Surrogate-model predictions

surrogate r2SCAN predicts that Ni_Al bound to a nearest-neighbour Al vacancy with charge -2 in Al2O3 (θ-phase) has a migration barrier of 2.68 eV.